cubic LaAlO3 (110) with an AgScO2 (0001) overlayer, lattice match 3 by ML-r2SCAN+rVV10 (remark: this method failed a lab check) -> work of separation 1.4 J/m²
K2(OH)Br (P21/m, No. 11) by ML-r2SCAN+rVV10 (remark: without LO-TO splitting) -> top zone-centre optical mode 3775 1/cm
MgV2FeCoB (Cmmm, No. 65) by ML-r²SCAN -> plasma frequency 2.1 eV
(0 1 0)-oriented SrCaGe2B4O12 surface (Pmc21, No. 26) by ML-r²SCAN -> specific surface energy 0.9 J/m²
AlSb–Zn0.625Mg0.375S0.25Te0.75 heterointerface on a (001) Al0.125Ga0.875Sb substrate by ML-HSE06 + SOC (remark: this method failed a lab check) -> band offset VBM(first layer) − VBM(second layer) 0.8 eV
Mg30SrZnO32 (P4/mmm), neutral Sr vacancy, Sr-rich by ML-r²SCAN -> energy of formation 6.8 eV
MgZnBe2S4 (I-4, No. 82) by ML-r²SCAN -> ε∞ (r2SCAN) 4.8
MoNi4Pd (P4/mmm, No. 123) by ML-r²SCAN -> formation energy from the elements 0.0 eV atom⁻¹